monoclinic Se1 Te1 Zn2 (space group Cm), P on the Se site (P(Se)), at the chemical potential limit most favorable to the defect by ML-r²SCAN+rVV10 with HSE06 band edges (remark: further charges may be stable) → formation energy with Fermi level in mid gap 0.0 eV
Mg2SnO4 (space group Fd-3m), at 300 K by ML-r2SCAN meta-GGA → isotopically pure lattice thermal conductivity 27 W/(m K)
Cd impurity in Al at T = 900 K by ML-r2SCAN meta-GGA → free energy of segregation to grain boundaries -0.4 eV
tetragonal Hf1 P2 Zn1 (space group I-42d) by ML-r2SCAN meta-GGA → electronic permittivity 10
cubic Al1 Mn1 Sn6 (space group Fm-3m) by ML-r2SCAN meta-GGA → estimated band gap 0.0 eV
orthorhombic Ge1 Se3 (space group Pna21) by ML-r²SCAN+rVV10 → hole mass 1.7 m_e
monoclinic Li3 P2 Ra1 (space group C2/m) by ML-r²SCAN+rVV10 → mean electron effective mass 0.6 m_e
tetragonal Au3 Ga4 Rh1 Sr2 (space group P-4m2) by ML-r2SCAN meta-GGA → shear modulus 25 GPa
HfSe (space group Pnma), (210) surface by ML-r2SCAN meta-GGA → work function 3.5 eV
cubic Ga5 Lu3 O12 (space group Ia-3d) by ML-r2SCAN meta-GGA → mean linear thermal expansion at 300 K 7 ppm/K
Mg4Pt2Cd (space group R-3m) by ML-r2SCAN meta-GGA → shear modulus 32 GPa
Cu6Au5In (space group Cmmm) by ML-r2SCAN meta-GGA → formation energy -0.1 eV/atom